Estimated by a model fitted to DFT

formula  method  remark  interfacial work of separation [J/m2]
P-3m1 SnSe2(0001) on Cmcm DyCl3(021)  ML-predicted r2SCAN+rVV10  -  0.12
L12 NbRh$_{3}$(111) deposited on hexagonal Nb$_{5}$N$_{6}$(0001)  ML-predicted r2SCAN+rVV10  -  2.95
hexagonal NiSb(10$\bar{1}$0) deposited on bcc V(110)  ML-predicted r2SCAN+rVV10  -  2.99
defect chalcopyrite ZnIn$_{2}$Se$_{4}$(100) deposited on cubic ZnAl$_{2}$O$_{4}$(100)  ML-predicted r2SCAN+rVV10  -  1.32
tetragonal Ta$_{2}$Si(211) deposited on rhombohedral RbErO$_{2}$(10$\bar{1}$4)  ML-predicted r2SCAN+rVV10  this method failed a lab check: work of separation  1.25
Fm-3m PtIn2(111) on P-3m1 Ag2BaS2(0001)  ML-predicted r2SCAN+rVV10  this method failed a lab check: work of separation  1.42
trigonal ZrTe$_{2}$(0001) deposited on trigonal NiTe$_{2}$(0001)  ML-predicted r2SCAN+rVV10  -  0.44
tetragonal Ni$_{2}$B(110) deposited on orthorhombic V$_{3}$B$_{4}$(001)  ML-predicted r2SCAN+rVV10  -  4.96
cubic DyH$_{2}$(111) deposited on hexagonal Pd$_{2}$Si(10$\bar{1}$0)  ML-predicted r2SCAN+rVV10  -  2.81
cubic Pd$_{13}$Te$_{3}$(111) deposited on TaN(10$\bar{1}$0) (P$\bar{6}$m2)  ML-predicted r2SCAN+rVV10  -  1.76
P63/mmc Ru(10-10) on P21/m NbSe3(001)  ML-predicted r2SCAN+rVV10  -  2.58
P213 CoSi(111) on Pnnm RuAs2(010)  ML-predicted r2SCAN+rVV10  this method failed a lab check: work of separation  3.04
tetragonal TiGa$_{3}$(001) deposited on cubic K$_{2}$O(111)  ML-predicted r2SCAN+rVV10  this method failed a lab check: work of separation  0.46
L12 ThRh$_{3}$(110) deposited on hexagonal MoSe$_{2}$(0001)  ML-predicted r2SCAN+rVV10  this method failed a lab check: work of separation  1.62
Cmcm TaB(010) on I4mm Pb2ZrTiO6(100) [perovskite (110)]  ML-predicted r2SCAN+rVV10  this method failed a lab check: work of separation  3.1
NiAl(110)/Ti-terminated Ti$_{5}$Si$_{3}$(10$\bar{1}$1) stack  ML-predicted r2SCAN+rVV10  this method has passed no lab check, and failed one on pairs that react  3.18